- Na2Gd2Te5MoO19 [No. 2]: ML-r2SCAN elastic constant C44 43 GPa
- CaBiOBr2F [P4/nmm]: ML-r2SCAN elastic constant C44 11 GPa
- Al2Ba9Se12 [No. 12]: ML-r2SCAN+rVV10 elastic constant C44 18 GPa
- Rh5Ru2CuZn3Al5 [No. 194]: ML-r2SCAN elastic constant C44 64 GPa
- Hf3Cu3Si2Ni13Mo5 [No. 216]: ML-r2SCAN elastic constant C44 99 GPa
- SnRu4Zn3Ba2 [No. 115]: ML-r2SCAN elastic constant C44 32 GPa
- Ca10EuSi21Pd7 [Cmmm]: ML-r2SCAN elastic constant C44 45 GPa
- Ga5Pt6Mn [No. 71]: ML-r2SCAN elastic constant C44 49 GPa
- Ga2PtMgLa [No. 44]: ML-r2SCAN elastic constant C44 40 GPa
- MoW3S6Se2 [No. 156]: ML-r2SCAN+rVV10 elastic constant C44 17 GPa
- AlZnMg3 [No. 12]: ML-r2SCAN elastic constant C44 23 GPa
- Sn2RuH6 [No. 225]: ML-r2SCAN+rVV10 elastic constant C44 21 GPa
- PtAgF6 [No. 15]: ML-r2SCAN elastic constant C44 14 GPa
- Sn5InAu4 [No. 71]: ML-r2SCAN elastic constant C44 13 GPa
- Pd4Y3Ca [No. 123]: ML-r2SCAN elastic constant C44 31 GPa
- Cu4In8Mg8Sr3Ge4 [No. 166]: ML-r2SCAN elastic constant C44 32 GPa
- CaScMnSi3Ni3 [No. 10]: ML-r2SCAN elastic constant C44 81 GPa
- TlMo3O14P2 [No. 11]: ML-r2SCAN+U elastic constant C44 21 GPa
- DyCo2Si2Pt21 [No. 191]: ML-r2SCAN elastic constant C44 64 GPa
- Cr3ZnN [P-4m2]: ML-r2SCAN elastic constant C44 86 GPa
- PoP2S6 [No. 5]: ML-r2SCAN+rVV10 elastic constant C44 11 GPa
- Al2Y6ON [No. 225]: ML-r2SCAN+rVV10 elastic constant C44 66 GPa
- Nb10Ge7 [No. 162]: ML-r2SCAN elastic constant C44 86 GPa
- In3DyAs2 [No. 160]: ML-r2SCAN elastic constant C44 22 GPa
- Ba2InSbAs [P21/m]: ML-r2SCAN+rVV10 elastic constant C44 15 GPa
- Mg3CuAg4 [I4/mmm]: ML-r2SCAN elastic constant C44 54 GPa
- GaSn5Mn2 [No. 107]: ML-r2SCAN elastic constant C44 21 GPa
- SnMn2CuO6 [No. 1]: ML-r2SCAN+U elastic constant C44 67 GPa
- MnV10SnPt4 [Pmna]: ML-r2SCAN elastic constant C44 92 GPa
- Nb4In2BiSbMoS16 [P21/m]: ML-r2SCAN+rVV10 elastic constant C44 19 GPa
- Ag4WHo [No. 55]: ML-r2SCAN elastic constant C44 46 GPa
- Ag3Ca2Al6O12F [P63/m]: ML-r2SCAN elastic constant C44 38 GPa